formula & space group & case & method & remark & result \\
\hline
rhombohedral BaSnF6(11-20)/rhombohedral NaHoS2(0001) stack & - & - & ML-r2SCAN+rVV10 & this method failed a lab check & interface separation energy 0.36 J m-2 \\
Ba$_2$V$_3$AsPd$_2$O$_{16}$ & P-3 & Pd–Ba antisite pair, charge: 0 & ML-r2SCAN+U & - & formation energy of a close antisite pair 4.71 eV \\
CrAgAl2 & P4/mmm & Cr and Ag on each other's sites, charge: 0 & ML-r2SCAN meta-GGA & - & formation energy of a close antisite pair 0.61 eV \\
Cu$_3$Au(111) contact to MoS$_2$ monolayer & - & - & ML-r2SCAN+rVV10 with HSE06 band edges & this method failed a lab check & Φ$_{Bn}$ 0.50 eV \\
Mn$_3$Mg gate electrode on amorphous HfSiO$_4$, interfacial oxygen 4.5 nm⁻² & - & - & ML-r2SCAN meta-GGA & a learned potential made the glass & unrelaxed W$_{ad}$ 1.93 J m-2 \\
a-Sn$_{0.82}$Si$_{0.18}$O$_2$ & - & - & ML-r2SCAN meta-GGA & a learned potential made the glass & static k value 12.7 \\
AgBiP$_2$Se$_6$ & R-3 & F substitutional on Se (F$_{\mathrm{Se}}$) & ML-r2SCAN+rVV10 with HSE06 band edges & further charges may be stable & E(+1/0) - E$_{VBM}$ 0.84 eV \\
Mg$_3$P$_2$(110) on FeSe$_2$(101) & - & - & ML-r2SCAN+rVV10 with HSE06 band edges & - & barrier height for holes going from the film to the substrate -0.63 eV \\
LiLaMo2O8 & C2/m & neutral O vacancy, O-rich & ML-r2SCAN meta-GGA & - & formation energy 4.72 eV \\
NaInS$_2$(10-14)/IrO$_2$(110) interface & - & - & ML-r2SCAN+rVV10 & this method failed a lab check & interface separation energy 1.25 J m-2 \\
Mg$_2$Ag$_2$Al & Fdd2 & - & ML-r2SCAN meta-GGA & - & shear modulus 27.8 GPa \\
Pd$_5$Al$_3$ & I4/mmm & - & ML-r2SCAN meta-GGA & - & heat of formation -0.82 eV/atom \\